Estimates, from a fitted model

For each compound: ML-estimated bulk modulus [gigapascals]; ML-estimated melting point [kelvins]; ML-estimated thermal conductivity [W/(m K)]; ML-estimated average volume per atom [Å³]; ML-estimated linear thermal expansion coefficient [10⁻⁶/K]
Cl1 H3 O1 is 14 294 1.67 12.01 35.2
RbMnAs<sub>0.03</sub>Bi<sub>0.97</sub> is 23 1024 2.20 33.1 23.4
Ba1 F3 K1 is 40 1324 2.42 20.4 24.6
Ga12 S1 is 59 518 22.2 19.03 19.2
Ho7 Mn3 is 48 1181 1.41 25.5 13.8
Sn<sub>1.476</sub>As<sub>1.476</sub>Pd<sub>0.954</sub>Au<sub>2.094</sub> is 90 803 18.6 19.75 14.6
Fe<sub>2</sub>P<sub>0.9</sub>As<sub>0.1</sub> is 170 1405 4.49 11.47 12.9
In1 Se3 Tm1 is 38 1302 1.22 27.4 11.0